Estimated by a model fitted to DFT

Crystal, Space group, Case, Functional, Remark, Result
monoclinic ZrO2, P21/c, Al on Zr's site next to interstitial O, estimated HSE06, shallow levels aren't counted, E(+2/+1) − E_VBM 0.58 eV
monoclinic HfO2, P21/c, Ca on Hf's site next to Fe on Hf's site, ML-estimated HSE06, shallow levels aren't counted, transition level above valence band (+1/0) 0.54 eV
HfZrO4, Pc, "nearest-neighbour pair of the Sr_Zr substitutional defect and a single P atom replacing Hf, an ordered alloy", ML-estimated HSE06, shallow levels aren't counted, transition level above valence band (-1/-3) 4.64 eV
θ-Al2O3, -, first-neighbour pair formed by interstitial Na and W substituting for Al, ML-predicted HSE06, shallow levels aren't counted, ε(+1/0) above the valence band maximum 5.05 eV
InGaZnO4, P2/m, "Ag on Zn's site next to Si on O's site, an ordered alloy", ML-predicted HSE06, shallow levels aren't counted, "+1/0 level, VBM-referenced 2.38 eV"
bixbyite In2O3, Ia-3, In_O-K_i pair, ML-estimated HSE06, shallow levels aren't counted, thermodynamic charge transition level (+5/+4) from the valence band 0.7 eV
zinc-blende GaAs, -, Nb at a site normally held by Ga and substitutional Sc on the Ga site side by side, ML-HSE06, shallow levels aren't counted, transition level for +2/+1 relative to the VBM 0.4 eV
quartz-type GeO2, -, Sn on Ge's site next to Y on Ge's site, ML-predicted HSE06, shallow levels aren't counted, ε(0/-1) above the valence band maximum 2 eV
cubic BN, -, one W atom in place of a host B atom immediately neighbouring an interstitial Ni atom, ML-HSE06, shallow levels aren't counted, 0/-1 thermodynamic level (from VBM) 4.69 eV
rock-salt MgO, -, complex of boron on the magnesium site and a fluorine interstitial, surrogate HSE06, shallow levels aren't counted, position of the +2/+1 level above the VBM 0.35 eV
wurtzite GaN, -, nearest-neighbor pair of Nb on the Ga site and a Fe atom occupying a Ga site, surrogate HSE06, shallow levels aren't counted, transition level for +1/0 relative to the VBM 2.64 eV
cubic GaSb, -, single Te atom replacing Sb next to an extra C atom between lattice sites, ML-HSE06, shallow levels aren't counted, energy of the +1/-1 transition above the valence band top 0.39 eV
rutile TiO2, P42/mnm, complex of a N_O substitution and substitutional P on the Ti sublattice, surrogate HSE06, shallow levels aren't counted, position of the +6/+5 level above the VBM 1.5 eV
4H-SiC, -, substitutional Ge on the C site as a nearest neighbour of Ti substituting for Si, estimated HSE06, shallow levels aren't counted, 0/-1 thermodynamic level (from VBM) 3.03 eV
ZnTe, F-43m, substitutional Nb on the Zn site with an interstitial Na atom as its nearest neighbour, ML-estimated HSE06, shallow levels aren't counted, (+2/+1) level measured from the valence band maximum 0.93 eV
wurtzite AlN, -, Zn on Al's site next to Zr on Al's site, surrogate HSE06, shallow levels aren't counted, thermodynamic charge transition level (0/-1) from the valence band 5.08 eV
monoclinic Ga2O3, -, Mo_Ga substitutional defect next to one Ti atom in place of a host Ga atom, ML-estimated HSE06, shallow levels aren't counted, E(+1/0) − E_VBM 3.53 eV
silicon, -, nearest-neighbor pair of a Mn atom at an interstitial site and Ta replacing a Si atom, ML-HSE06, shallow levels aren't counted, transition level above valence band (+1/0) 0.78 eV
diamond-cubic Ge, -, interstitial Ni immediately neighbouring an extra N atom between lattice sites, surrogate HSE06, shallow levels aren't counted, +1/0 level relative to the VBM 0.26 eV
zinc-blende BAs, -, Re substituting for B with one Ag atom in place of a host B atom as its nearest neighbour, ML-predicted HSE06, shallow levels aren't counted, ε(+1/0) above the valence band maximum 0.48 eV
bixbyite Y2O3, -, In_Y-O_i complex, ML-HSE06, shallow levels aren't counted, transition level for +1/0 relative to the VBM 0.9 eV
ceria (CeO2), Fm-3m, Y on Ce's site next to interstitial F, surrogate HSE06, shallow levels aren't counted, ε(0/-1) above the valence band maximum 1.19 eV
diamond, -, nearest-neighbor pair of a Mn_i interstitial and a Be_i interstitial, estimated HSE06, shallow levels aren't counted, 0/-1 thermodynamic level (from VBM) 5.17 eV
zinc-blende SiGe, -, "Ba on Ge's site next to C on Si's site, an ordered alloy", ML-estimated HSE06, shallow levels aren't counted, transition level for +2/+1 relative to the VBM 0.03 eV